Predictions of a model fitted to DFT for possibly hypothetical materials.

Crystal  Functional  Remark  Modulus of elasticity in tension [GPa]
amorphous La0.88Si0.12O0.64N0.61  ML-r²SCAN+rVV10  a learned potential made the glass  74
amorphous ZrO2-MgO-La2O3-CaO (molar ratio 57:22.6:7.5:12.9)  ML-r²SCAN+rVV10  a learned potential made the glass  117
amorphous Al2O3-SiO2-HfO2-Ta2O5 (molar ratio 45.5:25.8:22.7:6.1)  ML-r²SCAN+rVV10  a learned potential made the glass  130
amorphous Co73B22Cr5  ML-DFT (r2SCAN)  a learned potential made the glass; the modulus is about 15% above a fully relaxed glass's  183
amorphous SiO2-GeO2-ZrO2 (molar ratio 72:20:8)  ML-r²SCAN+rVV10  a learned potential made the glass  62
amorphous Sr53Mo29Ni18  ML-DFT (r2SCAN)  a learned potential made the glass; the modulus is about 15% above a fully relaxed glass's  24.4
amorphous Co64B36  ML-DFT (r2SCAN)  a learned potential made the glass; the modulus is about 15% above a fully relaxed glass's  217
amorphous Co77Fe14B9  ML-DFT (r2SCAN)  a learned potential made the glass; the modulus is about 15% above a fully relaxed glass's  159
amorphous Nb57Ge43 oxide  ML-r²SCAN+rVV10  a learned potential made the glass  56
amorphous Sc2O3-SiO2-Al2O3 (molar ratio 47.9:34.7:17.4)  ML-r²SCAN+rVV10  a learned potential made the glass  120
amorphous Ge30Na5Te65  ML-r²SCAN+rVV10  a learned potential made the glass  22.4
amorphous Fe80Cu20 oxide  ML-r²SCAN+rVV10  a learned potential made the glass  98
amorphous Se49S28P23  ML-r²SCAN+rVV10  a learned potential made the glass  12.4
amorphous Al2O3-In2O3-ZnO (molar ratio 58.5:30.2:11.3)  ML-r²SCAN+rVV10  a learned potential made the glass  131
amorphous As39Te39Ge22  ML-r²SCAN+rVV10  a learned potential made the glass  24.5
amorphous SiO2-Y2O3-GeO2 (molar ratio 65.6:11.1:23.3)  ML-r²SCAN+rVV10  a learned potential made the glass  69
amorphous B41P32Ir24Si3  ML-DFT (r2SCAN)  a learned potential made the glass; the modulus is about 15% above a fully relaxed glass's  147
amorphous Al69B31 oxide  ML-r²SCAN+rVV10  a learned potential made the glass  124
amorphous Ti59H41 (ρ = 2.215 g/cm³)  ML-r²SCAN+rVV10  a learned potential made the glass  128
amorphous Fe72Na14Ba14 oxynitride with 32% N  ML-r²SCAN+rVV10  a learned potential made the glass  75
amorphous HfO2-Al2O3-TiO2-La2O3 (molar ratio 52.8:16.4:21.4:9.4)  ML-r²SCAN+rVV10  a learned potential made the glass  129
amorphous ZrO2-SiO2 (molar ratio 63:37)  ML-r²SCAN+rVV10  a learned potential made the glass  104
amorphous S40Se31Ge29  ML-r²SCAN+rVV10  a learned potential made the glass  13.4
amorphous Hf0.54Mg0.46O1.22N0.21  ML-r²SCAN+rVV10  a learned potential made the glass  144
amorphous SnO2-Ga2O3-ZnO (molar ratio 74.3:9.3:16.4)  ML-r²SCAN+rVV10  a learned potential made the glass  126
amorphous Ga65Al19Zr16 oxide  ML-r²SCAN+rVV10  a learned potential made the glass  124
amorphous Mg54Fe26W20 oxide  ML-r²SCAN+rVV10  a learned potential made the glass  93
amorphous GeO2-B2O3 (molar ratio 78:22)  ML-r²SCAN+rVV10  a learned potential made the glass  38.1
amorphous Si46Ti46Zr8 oxide  ML-r²SCAN+rVV10  a learned potential made the glass  78
amorphous Te61Ga34Ge5  ML-r²SCAN+rVV10  a learned potential made the glass  28.3
amorphous Co54Ta37Zr9  ML-DFT (r2SCAN)  a learned potential made the glass; the modulus is about 15% above a fully relaxed glass's  144
amorphous B0.42W0.34Si0.24O1.16N0.65  ML-r²SCAN+rVV10  a learned potential made the glass  84